Estimated by a model fitted to DFT

Task: estimate the ML-estimated r2SCAN+rVV10 result for P63mc InN(11-20) on Fd-3m ZnGa2O4(100).
Answer: ideal work of separation 2.66 J/m^2

Q: What does ML-estimated r2SCAN+rVV10 give for Im-3m Nb(100) on P41212 Ti5Si4(100)?
A: The ideal work of separation is 4.21 J/m^2.

Q: What does ML-estimated r2SCAN+rVV10 give for a TaB₂(10-11)/MgO(100) stack (remark: this method failed a lab check: work of separation)?
A: The ideal work of separation is 0.83 J/m^2.

Q: What does ML-estimated r2SCAN+rVV10 give for a WC(10-10)/Hf₂Si(001) stack?
A: The ideal work of separation is 5.54 J/m^2.

Task: estimate the ML-estimated r2SCAN+rVV10 result for TiSi₂(001) (C54 type) covered by Au(001) (remark: this method has passed no lab check, and failed one on pairs that react).
Answer: ideal work of separation 2.72 J/m^2

Task: estimate the ML-estimated r2SCAN+rVV10 result for a Co₂FeAl(100)/fcc Co(110) stack.
Answer: ideal work of separation 3.98 J/m^2

Task: estimate the ML-estimated r2SCAN+rVV10 result for a ScB₂(0001)/CaAgAs(10-10) stack (remark: this method failed a lab check: work of separation).
Answer: ideal work of separation 2.76 J/m^2

Q: What does ML-estimated r2SCAN+rVV10 give for a Sr₃Sn₂O₇(100)/RuAl₂(001) stack?
A: The ideal work of separation is 0.9 J/m^2.